Estimates, from a fitted model

For each compound: ML-estimated Debye temperature [K]; ML-estimated rigidity modulus [GPa]; ML-estimated volume per atom [Å³]; ML-estimated total thermal conductivity [W/(m K)]
cesium chromium arsenide Cs₂Cr₃As₃ = 183 17 25.6 2.7
Fe-Ga compound Fe₀.₉Ga₀.₁ = 404 70 12.18 22
barium platinum arsenide BaPtAs = 203 28 25.6 5.5
Ga0.06Al0.94 (Fm-3m) = 425 31 16.91 130
SiTa₃ = 283 100 16.65 13
YGaAu = 276 52 20.3 15
Mn2ZnFe2As2O2 = 282 43 13.75 3.0
LiSiPt2 = 264 55 13.15 40
LaSn₉Br₃F₁₈ = 176 11 19.53 0.71
Ho4PtGa = 215 33 25.0 2.3
potassium silver mercury phosphide K₇Ag₆HgP₅ = 197 13 27.3 0.8
B₂Fe₂Gd = 455 90 12.35 23
Ga-Co-Ni compound GaCoNi = 372 66 11.68 20
cesium beryllium iodide Cs₃Be₂I₇ = 103 5.2 42.7 0.50
Yb-La-Mg-Al compound Yb₃LaMg₂Al = 191 21 29.8 4.7
Co(SH)₂ = 283 16 13.97 4.3
Fe0.17Pd0.83 = 300 60 14.41 46
hexagonal Tl-Fe compound TlFe₂ (P6₃/mmc) = 233 36 15.36 11
Ga₈BC₄ = 465 80 13.32 6.2
Ba3RhO6 (C2/m) = 283 33 16.50 1.4
hexagonal barium lithium iridium sulfide Ba₃LiIr₂S₉ (P6₃/mmc) = 237 23 22.6 1.1
Mo-Pt compound Mo₂Pt = 370 110 15.32 20
strontium antimonide SrSb₆ = 172 16 31.7 5.6
MgSe3 (P21/m) = 226 19 24.0 1.6